{"compound": "Ca3(YH4)3(YO3)", "space_group": "Cmc2_1, #36", "method": "ML-DFT-r2SCAN", "largest harvesting figure [GPa]": 0.64}
{"compound": "KMg2Zn2As3", "space_group": "R-3m", "method": "ML-r2SCAN+rVV10", "electron mass (along c) [m_e]": 0.282}
{"compound": "Ca3In15Co2Pd", "space_group": "P2/m", "method": "ML-DFT-r2SCAN", "hydrostatic bulk modulus [GPa]": 55}
{"compound": "Zn0.5625Cd0.4375Se/Hg0.3125Mg0.6875Se heterojunction, coherently strained to (001)-oriented MgTe", "method": "ML-HSE06+SOC", "predicted second layer's gap [eV]": 1.32}
{"compound": "Sr2PtAgZn6", "space_group": "C2/m", "method": "ML-DFT-r2SCAN", "predicted band gap with spin-orbit coupling [eV]": 0.00}
{"compound": "Cd3Te2Se", "space_group": "Cc", "system": "Te on Se's site, in the growth that favours it most", "method": "ML-r2SCAN+rVV10 with HSE06 band edges", "remark": "further charges may be stable", "formation energy with Fermi level at valence band top (charge 0) [eV]": -0.01}
{"compound": "CoNi2S4", "space_group": "C2/m", "method": "ML-DFT-r2SCAN", "elastic constant (C44) [GPa]": 55.5}
{"compound": "LaRuSiH", "space_group": "P4/nmm", "method": "ML-DFT-r2SCAN", "interband ε2 (0.75 eV)": 19.1}
{"compound": "La3Ni2Si4", "space_group": "Amm2", "method": "ML-DFT-r2SCAN", "size of the spin polarisation at Fermi level [%]": 3.6}
{"compound": "Zr6CoAl2", "space_group": "P-62m, #189", "method": "ML-DFT-r2SCAN", "lowest plasma frequency [eV]": 2.37}
{"compound": "CoIr(BO3)2", "space_group": "R-3, #148", "method": "ML-DFT-r2SCAN", "gap slope with pressure [meV/GPa]": 1}
{"compound": "CoAl2O4(100)/AlInP2(001) [zincblende (100)] interface, coincidence cell 3", "method": "ML-r2SCAN+rVV10 with HSE06 band edges", "conduction offset (film less substrate) [eV]": 1.57}
{"compound": "ZrAlAgAuSe4", "space_group": "C222, #21", "method": "ML-r2SCAN+rVV10", "states at Fermi level [per eV per atom]": 0.264}
{"compound": "K3NbO3S", "space_group": "P21/m", "method": "ML-DFT-r2SCAN", "predicted least direct gap slope with log volume [eV]": -2.62}
{"compound": "V4GaSb3O10", "space_group": "Cmmm, #65", "method": "ML-r2SCAN+U", "lead of parallel spins over the best other order [meV per magnetic atom]": -44}
{"compound": "CuGa2 deposited on CdSe(0001)", "method": "ML-r2SCAN with HSE06 band edges", "remark": "this method failed a lab check", "hole barrier [eV]": 1.54}
{"compound": "HfScMnFe", "space_group": "F-43m, #216", "method": "ML-DFT-r2SCAN", "net magnetic moment [μB/atom]": 1.016}
{"compound": "Ba5B4O10F2", "space_group": "C2/c, #15", "method": "ML-DFT-r2SCAN", "formation energy with spin-orbit coupling [eV/atom]": -3.19}
{"compound": "Ti9Mo3Al4", "space_group": "P4/mmm, #123", "method": "ML-DFT-r2SCAN", "cohesive energy [eV/atom]": 4.88}
{"compound": "Na2TiO3", "space_group": "Cmcm, #63", "system": "Cr atom occupying a Ti lattice site (Cr_{Ti})", "method": "ML-DD-RSH-CAM", "remark": "further charges may be stable", "transition level below conduction band (0/-1) [eV]": 1.91}
{"compound": "Ni2ZnAu", "space_group": "P4/mmm, #123", "method": "ML-DFT-r2SCAN", "density [g/cm³]": 12.4}
{"compound": "NiSi(InO3)2", "space_group": "R-3, #148", "method": "ML-r2SCAN+U", "hole mass (in the ab plane) [m_e]": 3.9}
{"compound": "SbNiTeO6", "space_group": "C2, #5", "system": "T = 300 K", "method": "ML-r2SCAN+U", "median free path (heat carriers) [nm]": 42}
{"compound": "As2OS2", "space_group": "P-42m, #111", "method": "ML-r2SCAN+rVV10 and r2SCAN", "strongest infrared line's intensity [km/mol]": 1576}
{"compound": "La2Au3PSb4", "space_group": "Pmm2, #25", "method": "ML-r2SCAN+rVV10", "permittivity at 633 nm (ε2)": 22.1}
{"compound": "NaLi3Mn2Si2O8", "space_group": "P3, #143", "system": "(0001) surface plane, from the bulk band edges", "method": "ML-r2SCAN+U", "electron affinity [eV]": 0.60}
{"compound": "Tl4CdO3", "space_group": "Cc, #9", "method": "ML-DFT-HSE06", "predicted band gap with spin-orbit coupling [eV]": 1.38}
{"compound": "TlNiCl3", "space_group": "Cmcm", "method": "ML-r2SCAN+U", "magnetisation [T]": 0.002}
{"compound": "LaIrGa2In4", "space_group": "P4/mmm, #123", "method": "ML-DFT-r2SCAN", "absorption of a small sphere in water (700 to 1350 nm) [μm²/μm³]": 5.67}
{"compound": "Li3MnAg3Te4", "space_group": "P63mc", "method": "ML-r2SCAN+rVV10", "elastic constant (C13) [GPa]": 29}
{"compound": "Ca6Mg9Sn5O25", "space_group": "P-1, #2", "method": "ML-r2SCAN+rVV10 and r2SCAN", "electron polaron mass [m_e]": 0.59}
{"compound": "CaVO2", "space_group": "I4_1/amd, #141", "method": "ML-r2SCAN+U", "net magnetic moment [μB/atom]": 0.000}